Rough figures, taken from calculations and perturbed at random

α-Al2O3 (space group R-3c, #167), defect pair of Cl on the O site and Zn on the Al site (Cl_O–Zn_Al) by approximate HSE06 => E_bind for Cl_O^+1 + Zn_Al^-1 -> (Cl_O–Zn_Al)^0 (energy cost of separating the pair) 1.12 eV
monoclinic HfO2 (space group P21/c), Ta on Hf's site next to interstitial N by approximate HSE06 (remark: Ta_Hf–N_i can rearrange into a lower defect; N_i(-3) can rearrange into a lower defect; the host may rearrange around N_i(-3); N_i can rearrange into a lower defect) => E_bind for Ta_Hf^-1 + N_i^-3 -> (Ta_Hf–N_i)^-4 (energy cost of separating the pair) 0.36 eV
Si2N2O (space group Cmc21), C on N's site next to a vacancy of N by approximate HSE06 (remark: C_N–v_N can rearrange into a lower defect; v_N(+3) can rearrange into a lower defect; v_N can rearrange into a lower defect) => E_bind for C_N^0 + V_N^+3 -> (C_N–V_N)^+3 (energy cost of separating the pair) 0.92 eV
β-Ga2O3, defect pair of Al on the Ga site and N on the O site (Al_Ga–N_O) by approximate HSE06 (remark: Al_Ga–N_O(+4) has rearranged away from the named sites; Al_Ga–N_O(+3) has rearranged away from the named sites; the host may rearrange around Al_Ga–N_O(+4)) => trap level Et − Ev (+3/+4) 0.57 eV
wurtzite AlN (space group P63mc, #186), As hopping between interstitial positions, charge state -1 by approximate r²SCAN => 3D migration energy barrier Em 1.29 eV
WS2 (space group P63/mmc), Cu migration by the interstitial mechanism, bulk 2H, charge +1 by approximate r²SCAN => migration barrier in the (0 0 1) plane 0.27 eV
wurtzite GaN, defect pair of Mg on the Ga site and interstitial H (Mg_Ga–H_i) by approximate HSE06 => E_bind for neutral pair from neutral constituents (energy cost of separating the pair) 4.26 eV
rhombohedral AlLaO3 (space group R-3c, #167), aluminum–oxygen divacancy (V_Al–V_O) by approximate HSE06 (remark: the host may rearrange around v_Al–v_O(+3); the host may rearrange around v_Al(+1)) => E_bind for V_Al^+1 + V_O^+2 -> (V_Al–V_O)^+3 (energy cost of separating the pair) 0.91 eV